Estimated by a model fitted to DFT

ML-estimated r2SCAN+rVV10 gives Pnma GaO$_{2}$H(100) covered by I4/m Ti$_{5}$Te$_{4}$(110) (remark: this method failed a lab check: work of separation) a work of separation of 0.37 J/m².
ML-estimated r2SCAN+rVV10 predicts that P$\bar{6}$m2 WC(10$\bar{1}$0) covered by Fm$\bar{3}$m Rh$_{2}$P(111) has a work of separation of 3.66 J/m².
ML-estimated r2SCAN+rVV10 predicts that Fm-3m PmPo(100) on I4/mmm TiAl3(101) has a work of separation of 1.63 J/m².
ML-estimated r2SCAN+rVV10 gives Ibam Ba$_{2}$ZnSb$_{2}$(110) covered by I$\bar{4}$2d AgAlSe$_{2}$(101) a work of separation of 0.68 J/m².
ML-estimated r2SCAN+rVV10 predicts that Fm$\bar{3}$m ScS(100) covered by Fm$\bar{3}$m Pb(100) has a work of separation of 0.68 J/m².
ML-estimated r2SCAN+rVV10 predicts that P-3m1 TiSe2(0001) on R-3 Te4O9(0001) (remark: this method failed a lab check: work of separation) has a work of separation of 0.3 J/m².
ML-estimated r2SCAN+rVV10 gives Fd$\bar{3}$m Ge(100) covered by P6$_{3}$/mcm Zr$_{5}$Al$_{3}$C(10$\bar{1}$0) (remark: this method failed a lab check: work of separation) a work of separation of 2.53 J/m².
ML-estimated r2SCAN+rVV10 gives the interface between Co(0001) and LiYF$_{4}$(101) (scheelite type) (remark: this method failed a lab check: a work of adhesion's change between two substrates) a work of separation of 0.48 J/m².
ML-estimated r2SCAN+rVV10 predicts that Fm$\bar{3}$m YN(100) covered by R$\bar{3}$c IrF$_{3}$(10$\bar{1}$1) has a work of separation of 2.39 J/m².
ML-estimated r2SCAN+rVV10 gives Fm$\bar{3}$m K$_{2}$SnCl$_{6}$(111) covered by P6$_{3}$/mmc Ru(0001) (remark: this method failed a lab check: work of separation) a work of separation of 0.93 J/m².
ML-estimated r2SCAN+rVV10 gives Cmcm YGe(001) covered by Fm$\bar{3}$m NdSe(100) a work of separation of 1.12 J/m².
ML-estimated r2SCAN+rVV10 gives P$\bar{3}$m1 MgBr$_{2}$(0001) covered by P6$_{3}$mc BeO(10$\bar{1}$0) a work of separation of 0.24 J/m².
ML-estimated r2SCAN+rVV10 gives P$\bar{3}$m1 Ho$_{2}$O$_{2}$Se(01$\bar{1}$1) covered by Pm$\bar{3}$m RuAl(111) (remark: this method failed a lab check: work of separation) a work of separation of 1.86 J/m².
ML-estimated r2SCAN+rVV10 predicts that P-31c Ti6O(10-10) on Pm-3m Ni3Si(100) has a work of separation of 5.12 J/m².
ML-estimated r2SCAN+rVV10 predicts that P-3m1 NiTe2(0001) on Fd-3m Ag2MoO4(111) (remark: this method failed a lab check: work of separation) has a work of separation of 0.58 J/m².
ML-estimated r2SCAN+rVV10 predicts that I4$_{1}$/a SrZnF$_{4}$(001) covered by Pm$\bar{3}$m Fe$_{4}$N(110) (remark: this method failed a lab check: work of separation) has a work of separation of 0.99 J/m².
ML-estimated r2SCAN+rVV10 gives I4/m Ti$_{5}$Te$_{4}$(100) covered by C2/c Pd$_{5}$B$_{2}$(100) a work of separation of 1.58 J/m².
ML-estimated r2SCAN+rVV10 gives Cmcm KCuO$_{2}$(010) covered by Pm$\bar{3}$m ScPt$_{3}$(100) (remark: this method failed a lab check: work of separation) a work of separation of 0.49 J/m².
ML-estimated r2SCAN+rVV10 predicts that P6$_{3}$/mcm Ti$_{5}$Si$_{3}$(10$\bar{1}$0) covered by Pm$\bar{3}$m NdCd(100) has a work of separation of 3.02 J/m².
ML-estimated r2SCAN+rVV10 predicts that Ce(001) on Li2O(111) (antifluorite structure) (remark: this method failed a lab check: a work of adhesion's change between two substrates) has a work of separation of 0.7 J/m².
ML-estimated r2SCAN+rVV10 predicts that Fdd2 Sr$_{3}$As$_{4}$(110) covered by P$\bar{4}$m2 AlInAs$_{2}$(001) [zincblende (100)] has a work of separation of 0.95 J/m².
ML-estimated r2SCAN+rVV10 predicts that the interface between Pt(001) and B-terminated YB$_{2}$(0001) (aluminium diboride type) (remark: this method has passed no lab check, and failed one on pairs that react) has a work of separation of 5.29 J/m².
ML-estimated r2SCAN+rVV10 predicts that Fm-3m Cu(100) on P63mc PbI2(0001) [4H polytype] (remark: this method failed a lab check: work of separation) has a work of separation of 0.44 J/m².
ML-estimated r2SCAN+rVV10 predicts that Pm$\bar{3}$m LiTl(110) covered by P4/mbm Mo$_{3}$B$_{2}$(201) has a work of separation of 2.29 J/m².